# Machine-learning estimates for known or invented materials (not first-principles results)

When Rb2PtTe2 (Immm) is calculated with ML-r²SCAN+rVV10 shifted to the HSE06 gap, the refractive index at 589 nm (along c) is 2.26.

When MnNbPd6 (P4/mmm) is calculated with ML-r²SCAN, the elastic constant (C12) is 147 GPa.

When As4Au7Bi16Pd21 (P-3m1) is calculated with ML-r²SCAN, the plasmonic quality −ε1/ε2 at 633 nm is 0.44.

We ran ML-r²SCAN+rVV10 on Li2Te (Fm-3m) (at 300 kelvin) and found that its heat capacity weighted anharmonic linewidth percent of frequency is 1.77.

When SnTe(111) surface (Fm-3m) (from the bulk band edges) is calculated with ML-r²SCAN+rVV10, the electron affinity is 3.72 eV.

We ran ML-r²SCAN on Ag2Pd3Zn (C2/m) and found that its elastic constant (C12) is 114 GPa.

When CaO11V4 (C2/m) is calculated with ML-r²SCAN, the net moment is 0.000 μB per atom.

When Cs3Sc8Zr4As8N8 (P321) is calculated with ML-r²SCAN+rVV10, the volume is 20.9 Å³ per atom.

We ran ML-r²SCAN+rVV10 on ZrSiSeS3 (Pmn21) (at 300 K) and found that its frequency below which heat is carried (50%) is 44.5 cm-1.

We ran ML-r²SCAN on Ba4Sn3O10 (I4/mmm) (at 300 K) and found that its median free path (heat carriers) is 31.0 nm.

When Cu5Si3 (C2/m) is calculated with ML-r²SCAN, the states at Fermi level is 0.264 per eV per atom.

When F15Mn4Sr (P3112) is calculated with ML-HSE06, the predicted least direct gap is 2.29 eV.